1. a-Ge$_{0.79}$Zr$_{0.21}$O$_{2}$: ML-r2SCAN meta-GGA (remark: a learned potential made the glass) static dielectric constant 8.2
2. As$_{2}$GaKSe$_{5}$ (P1, no. 1): ML-r2SCAN meta-GGA electronic permittivity by r2SCAN 6.38
3. ReSSe (P$\bar{1}$, no. 2): ML-r2SCAN meta-GGA energy of formation -0.60 eV/atom
4. Ag$_{7}$As$_{2}$CuSc$_{2}$Se$_{10}$ (I4/mmm, no. 139): ML-r2SCAN+rVV10 estimated band gap 0.00 eV
5. KZr(HPO4)(PO4) (P2/c): ML-r2SCAN meta-GGA bulk modulus 44.4 GPa
6. double-layer CaCl$_{2}$(H$_{2}$O)$_{2}$: ML-r2SCAN+rVV10 (remark: this method failed a lab check) work of separation 0.410 J/m²
7. DyV6Te8 (R-3), (01-12)-oriented surface: ML-r2SCAN meta-GGA work function 4.70 eV
8. MgSn (Cmcm, no. 63): ML-r2SCAN meta-GGA phonon-limited resistivity at 300 K 21.0 μΩ cm